Machine-learning estimates:

Calculations on a film of tetragonal SrTiN2(001) on rock-salt MgO(100) with ML-r²SCAN+rVV10 (remark: this method failed a lab check) yield a work of separation of 0.73 J/m². With ML-r²SCAN+rVV10, we obtain for a film of rhombohedral AgScO2(0001) on trigonal V6C5(0001) (remark: this method failed a lab check) a work of separation of 1.55 J/m². Calculations on a film of hexagonal Ru(10-10) on cubic SrTiO3(100) with ML-r²SCAN+rVV10 (remark: this method failed a lab check) yield a work of separation of 2.23 J/m². Calculations on a film of cubic YPt3(100) on cubic Ba2MgWO6(110) with ML-r²SCAN+rVV10 (remark: this method failed a lab check) yield a work of separation of 1.57 J/m².